According to ML-r2SCAN+rVV10 with HSE06 band edges, HfO2(10-1) [P21/c] with a CuTe(001) [Pmmn] overlayer (remark: this method failed a lab check) has an electron injection barrier of 3.33 eV. According to ML-DFT-r2SCAN, the (01-18) surface of MnGaAl14 [R-3m] has a surface energy γ of 0.98 J m-2.